Sr<sub>4</sub>Al<sub>6</sub>O<sub>12</sub>Te (space group #57) | ML-r2SCAN meta-GGA | compression modulus 88 GPa
Pd<sub>2</sub>Pt<sub>3</sub>B<sub>2</sub> (space group #12) | ML-r2SCAN meta-GGA | compression modulus 214 GPa
Cd6Ta3O (space group Cmc21) | ML-r2SCAN+rVV10 | compression modulus 102 GPa
Y4MgZnGe2 (space group R-3m) | ML-r2SCAN meta-GGA | compression modulus 66 GPa
AgZn<sub>3</sub>Al<sub>2</sub> (space group #26) | ML-r2SCAN meta-GGA | compression modulus 91 GPa
Y<sub>2</sub>Sc<sub>2</sub>MnGe<sub>10</sub>C (space group #12) | ML-r2SCAN meta-GGA | compression modulus 85 GPa
Sc4SnTe4 (space group C2/m) | ML-r2SCAN meta-GGA | compression modulus 44.8 GPa
VZr<sub>31</sub>O<sub>15</sub>N<sub>33</sub> (space group #1) | ML-r2SCAN meta-GGA | compression modulus 202 GPa
TiMn<sub>3</sub>Ir<sub>12</sub>Pt<sub>2</sub>Rh<sub>6</sub> (space group #11) | ML-r2SCAN meta-GGA | compression modulus 291 GPa
BaMg<sub>2</sub>Pb<sub>2</sub> (space group #129) | ML-r2SCAN meta-GGA | compression modulus 36.7 GPa
AgMg<sub>2</sub>GaS<sub>4</sub> (space group #31) | ML-r2SCAN+rVV10 | compression modulus 64 GPa
NdOs<sub>2</sub>B<sub>2</sub> (space group #70) | ML-r2SCAN meta-GGA | compression modulus 208 GPa